Estimated by a model fitted to DFT

Compound; Functional; Remark; Work of separation [J/m²]
MnSb(10-10)/MgAl2O4(110) interface; ML-estimated r2SCAN+rVV10; this method failed a lab check: work of separation; 1.06
C2/m Nb6C5(11-1) on Fm-3m Pt(111); ML-estimated r2SCAN+rVV10; -; 4.43
interface between Pd(111) and MgB2(10−11); ML-estimated r2SCAN+rVV10; this method has passed no lab check, and failed one on pairs that react; 3.84
Pnma Sr2Ge(001) on Pnma SrCaGe(001); ML-estimated r2SCAN+rVV10; -; 1.44
interface between Pd(001) and TiB(101); ML-estimated r2SCAN+rVV10; this method has passed no lab check, and failed one on pairs that react; 4.51
ZrN(100)/rhombohedral Ga2O3(01-12) interface; ML-estimated r2SCAN+rVV10; this method failed a lab check: work of separation; 1.83
Fd-3m LiGa(100) on Cmcm Hf3AlN(010); ML-estimated r2SCAN+rVV10; -; 2.71
NdS(100)/PbTe(100) interface; ML-estimated r2SCAN+rVV10; this method failed a lab check: work of separation; 0.69
NbAs(101)/CuAlS2(101) interface; ML-estimated r2SCAN+rVV10; this method failed a lab check: work of separation; 1.68
Ta2Te3(20-1)/CrO2(101) interface; ML-estimated r2SCAN+rVV10; -; 0.59
Ti2GaC(0001)/CdAs2(100) interface; ML-estimated r2SCAN+rVV10; this method failed a lab check: work of separation; 3.22
Ti8Se3(20-1)/LiPd(10-10) interface; ML-estimated r2SCAN+rVV10; -; 3.82
Pm-3m LuPd(110) on Cmcm LaRh(010); ML-estimated r2SCAN+rVV10; -; 1.82
In(101)/KDyS2(10-14) interface; ML-estimated r2SCAN+rVV10; this method failed a lab check: work of separation; 0.58
Ni3S2(01-12)/Nb(110) interface; ML-estimated r2SCAN+rVV10; -; 3.68
InVO4(010)/BaWO4(101) interface; ML-estimated r2SCAN+rVV10; -; 0.46